{"formula": "Ni", "sg": "Fm-3m, no. 225", "case": "dilute Ca solute", "xc": "ML-DFT-r2SCAN", "heat of solution from its element [eV]": 1.8}